Ni host with Ca solute at T = 400 K
functional: ML-r2SCAN
free energy change per solute atom on segregation from the bulk to grain boundaries: -1.65 eV

Y4PdS3 (Cmmm), (130) surface
functional: ML-r2SCAN+rVV10
WF: 2.93 eV

C36H30I2Co2Fe (P-1)
functional: ML-r2SCAN+rVV10
effective mass of electrons: 12.0 m_0

amorphous C68H32 at 1.538 g/cm³
functional: ML-r2SCAN+rVV10
remark: a learned potential made the glass
formation energy per atom (E_form): 0.22 eV per atom

CuZn(110)/potassium tantalate (110) interface
functional: ML-r2SCAN+rVV10
remark: this method failed a lab check
interface separation energy: 0.73 J/m^2

Ta2Te2O11 (P-1)
functional: ML-r2SCAN
m_h*: 4.3 m_0

KCa23BiZr3O32 (Amm2), (106) facet
functional: ML-r2SCAN
E_surf: 0.89 J/m^2

RbSr3O2 (Cmcm), (100) facet
functional: ML-r2SCAN
WF: 2.28 eV

Ca5Au3 (I4/mcm), (102) facet
functional: ML-r2SCAN
E_surf: 0.66 J/m^2

Li2YTa2O7 (I4/mmm), (103) facet
functional: ML-r2SCAN
WF: 2.75 eV

ZnSiP2 (Pna21), 300 K
functional: ML-r2SCAN
phonon thermal conductivity of the isotopically pure crystal: 29.4 W m⁻¹ K⁻¹

Y3Sc7Pt4 (C2/m)
functional: ML-r2SCAN
formation energy from the elements: -0.84 eV per atom